Estimated by a model fitted to DFT

α-Al2O3, Y on Al's site next to interstitial Cr; ML-HSE06 (remark: shallow levels aren't counted); E(+1/0) − E_VBM: 5.19 eV
SiC in F-43m, vanadium migration by the vacancy mechanism, 3C, on Si's site, paired with a vacancy of Si, charge +2; ML-r²SCAN; migration barrier: 5.74 eV
monoclinic HfO2 in P21/c, Ca_Hf-Se_O complex; surrogate HSE06; complex binding energy, Ca_Hf(0) + Se_O(+6) → Ca_Hf–Se_O(+6): 2.15 eV
β-Ga2O3 in C2/m, substitutional Mo on the Ga sublattice paired with S replacing an O atom; ML-estimated HSE06; pair binding energy at total charge +3: -0.1 eV
monoclinic ZrO2 in P21/c, nearest-neighbor pair of tungsten in place of one zirconium atom and calcium replacing a zirconium atom; surrogate HSE06 (remark: shallow levels aren't counted); (-1/-2) level measured from the valence band maximum: 3.97 eV
wurtzite GaN, As_Ga-V_N complex; estimated HSE06 (remark: shallow levels aren't counted); charge transition level (+3/+2) below the conduction band minimum: 1.86 eV